Calculated results with some random noise added

At the approximate HSE06 level, substitutional N on the O sublattice next to Ta on the Hf site in ferroelectric orthorhombic HfO2 (remark: some electrons of N_O–Ta_Hf(-8) may be the host's own; N_O–Ta_Hf(-8) may not be converged; some electrons of Ta_Hf(-5) may be the host's own; Ta_Hf(-5) may not be converged) shows an energy lowering upon pairing, N_O(-1) + Ta_Hf(-5) + 2 e⁻ → N_O–Ta_Hf(-8) of -0.17 eV.
At the approximate HSE06 level, one H atom in an interstitial position with the Si vacancy as its nearest neighbour in 4H-SiC (remark: v_Si–H_i can rearrange into a lower defect; v_Si can rearrange into a lower defect) shows a binding energy of the -2 complex of 4.25 eV.
According to approximate HSE06, the C_O-La_Zr pair in HfZrO4 [Pc] (an ordered alloy) has an energy gain upon C_O(0) + La_Zr(-1) → C_O–La_Zr(-1) of 0.42 eV.
According to approximate HSE06, the N_O-Sn_Si pair in low quartz (SiO2) has a binding energy of the complex formed via N_O(0) + Sn_Si(0) → N_O–Sn_Si(0) of 0.4 eV.